# Learned estimates of DFT results for possibly hypothetical materials (not calculations)

Calculations on the InAs$_{0.3125}$P$_{0.6875}$/Al$_{0.25}$Ga$_{0.75}$As$_{0.5}$P$_{0.5}$ interface on GaAs(001) with ML-HSE06+SOC (remark: this method failed a lab check) yield a hole barrier from the first layer into the second of 0.23 eV.

Calculations on the GaAs$_{0.125}$P$_{0.875}$/Al$_{0.625}$Ga$_{0.375}$As$_{0.5625}$P$_{0.4375}$ interface on GaAs(110) with ML-HSE06+SOC (remark: this method failed a lab check) yield a hole barrier from the first layer into the second of 0.22 eV.

Calculations on the Zn$_{0.375}$Cd$_{0.625}$Se/MgTe interface on InAs(110) with ML-HSE06+SOC (remark: this method failed a lab check) yield a hole barrier from the first layer into the second of -0.26 eV.

With ML-HSE06+SOC, we obtain for the AlAs/Zn$_{0.25}$Cd$_{0.1875}$Mg$_{0.5625}$Se interface on GaAs(001) (remark: this method failed a lab check) a hole barrier from the first layer into the second of 0.87 eV.

Calculations on In0.5Ga0.5Sb/In0.1875Al0.8125As0.5625Sb0.4375 on GaAs(110) with ML-HSE06+SOC (remark: this method failed a lab check) yield a hole barrier from the first layer into the second of 1.04 eV.

Calculations on the In$_{0.1875}$Al$_{0.4375}$Ga$_{0.375}$As$_{0.8125}$P$_{0.1875}$/In$_{0.375}$Ga$_{0.625}$P interface on In$_{0.5}$Ga$_{0.5}$As(001) with ML-HSE06+SOC (remark: this method failed a lab check) yield a hole barrier from the first layer into the second of 0.03 eV.

With ML-HSE06+SOC, we obtain for the In$_{0.25}$Al$_{0.75}$As$_{0.8125}$P$_{0.1875}$/Al$_{0.4375}$Ga$_{0.5625}$As$_{0.0625}$Sb$_{0.9375}$ interface on InP(001) (remark: this method failed a lab check) a hole barrier from the first layer into the second of -1.01 eV.

Calculations on the Si$_{0.59375}$Ge$_{0.40625}$/Si$_{0.9375}$Ge$_{0.0625}$ interface on Si$_{0.25}$Ge$_{0.75}$(001) with ML-HSE06+SOC (remark: this method failed a lab check) yield a hole barrier from the first layer into the second of 0.16 eV.

Calculations on In0.1875Ga0.8125As/Si0.1875Ge0.8125 on Al0.875Ga0.125As(001) with ML-HSE06+SOC (remark: this method failed a lab check) yield a hole barrier from the first layer into the second of -0.35 eV.

With ML-HSE06+SOC, we obtain for CdS0.5625Se0.3125Te0.125/In0.375Al0.3125Ga0.3125As0.875Sb0.125 on In0.375Al0.625As(001) (remark: this method failed a lab check) a hole barrier from the first layer into the second of -0.79 eV.

With ML-HSE06+SOC, we obtain for the GaAs$_{0.75}$P$_{0.25}$/In$_{0.1875}$Al$_{0.8125}$As$_{0.75}$Sb$_{0.25}$ interface on In$_{0.4375}$Ga$_{0.5625}$P(001) (remark: this method failed a lab check) a hole barrier from the first layer into the second of -0.18 eV.

Calculations on MgSe0.25Te0.75/Cd0.3125Mg0.6875Te on MgS0.1875Te0.8125(001) with ML-HSE06+SOC (remark: this method failed a lab check) yield a hole barrier from the first layer into the second of -0.37 eV.